ML-r²SCAN predicts that Au in dilute solid solution in iridium (space group Fm-3m) has an impurity solution energy relative to its pure element of 1.4 eV.